Within ML-r2SCAN+rVV10, amorphous Sb–Te–Se (4 at.% Sb, 4 at.% Te and 92 at.% Se) (remark: a learned potential made the glass) is found to have a Young's modulus E of 12 GPa.
amorphous TaAlYOx (Ta:Al:Y = 53:28:19) was studied in ML-r2SCAN+rVV10 (remark: a learned potential made the glass), where its Young's modulus E equals 106 GPa.
GaN(0001) covered by Nb₃Sn was studied in ML-r2SCAN, where its interfacial energy per unit area (γ_int) equals 0.6 J m-2.
Cs3Fe2Br4Cl4 in Pnma was studied in ML-r2SCAN+rVV10, where its me* equals 26 m₀.
Within ML-r2SCAN, the Ir–Ti antisite pair in titanium iridium silicide (TiIrSi) in Ibam (charge: 0) is found to have a site-exchange energy for two neighboring atoms of 1.9 eV.
the junction between InₓGa₁₋ₓP (x = 0.25) and InP (substrate: InP(001)) was studied in ML-HSE06 + spin-orbit coupling (remark: this method failed a lab check), where its Ec(InP) - Ec(In₀.₂₅Ga₀.₇₅P) equals -0.2 eV.
Within ML-r2SCAN+rVV10, magnesium scandium indium fluoride (Mg₃ScIn₂F₁₅) in C2/c is found to have a me* of 0.7 m₀.
Within ML-r2SCAN+rVV10, CuGa₃NH₄I (2L) (remark: this method failed a lab check) is found to have a W_sep of 0.29 J m-2.
The (001) face of rubidium chlorochromate (RbCrO₃Cl) in P2₁/c (from the bulk band edges) was studied in ML-HSE06, where its ionization potential equals 8.6 eV.
Within an ML model of a calculation of effective masses (r2SCAN on HSE06's structure, without spin-orbit coupling), tritin tetroxide (Sn₃O₄) in Pbam is found to have an average hole effective mass of 1.0 m₀.
intermetallic HfMg₄Rh₃ in P-43m was studied in ML-r2SCAN (remark: without LO-TO splitting), where its highest phonon wavenumber at q = 0 (without LO–TO splitting) equals 301 cm^-1.
Within ML-r2SCAN+rVV10, BeCaMgSbAs in Cmc21 is found to have a me* of 0.4 m₀.
Within ML-r2SCAN on a learned potential's paths, nickel vacancy migration in intermetallic WNi₃Pt₄ in I4/mmm (path: the easiest) is found to have an activation energy for migration of 1.4 eV.
AlGaN₂(10-10) covered by LaPb₃ was studied in ML-r2SCAN with HSE06 band edges (remark: this method failed a lab check), where its ΦBn equals 1.8 eV.
The (110) face of intermetallic Dy₃Ag₃Bi₄ in I-43d was studied in ML-r2SCAN+rVV10, where its γ_surf equals 1.0 J m-2.
amorphous S53Si47 oxide was studied in ML-r2SCAN (remark: a learned potential made the glass), where its static k value equals 4.7.